Estimates, from a fitted model

Columns: ML-estimated band gap [eV]; ML-estimated hardness [gigapascals]; ML-estimated volume per atom [Å³ per atom]
BaNaB4.99Nd0.01O9 (P21/c) 4.42 5.8 11.68
La3.78Sc0.22S6 (lanthanum scandium sulfide) 2.54 3.0 24.7
Ba2YAlTe5 1.46 2.0 35.0
Sr3GaTe4Br 1.85 1.8 33.3
Tl4GeTe3 0.35 1.2 31.1
Sr3Tl2O6 (strontium thallium oxide) 2.19 4.3 15.76
FeCoO3 (iron cobalt oxide) 1.49 10 9.50
Cs0.91Li0.09Ru4O8 (cesium lithium ruthenium oxide) 0.24 9 12.61
Cs0.78K0.22GdS2 3.72 1.9 29.0
Ga0.1Al0.9Cl3 (gallium aluminum chloride) 6.53 1.4 24.2
SrPrV15Sn2S18 0.16 4.8 17.18
Sr3I0.92O0.06Bi0.1Sb0.9 0.92 1.7 37.2
KZn2BCl2S0.6O2.4 5.80 2.5 21.9
Li6NiSO7 (Pbca) 4.40 3.9 9.15
SmTm3S6 (samarium thulium sulfide) 2.20 3.5 22.6
YAgO2 (yttrium silver oxide) 3.69 4.7 16.37
KIn2AgSe4 (P21/c) 1.58 1.2 29.1
CGd2H3Hf3O12 5.41 6.4 11.31
SnZr0.4Ti0.6Se3 (tin zirconium titanium selenide) 0.72 1.3 24.6
BaAg2AsSe4 1.58 1.3 26.9
TaIrSn0.9Ge0.1 (tantalum iridium tin germanide) 1.68 8 19.31
Pr15Mn8N25 (praseodymium manganese nitride) 0.46 9 14.04
Sr3Ca2Sm0.1Sc1.9Se2O5 3.10 5.1 17.68
HTa3S2O12 4.06 5.4 13.39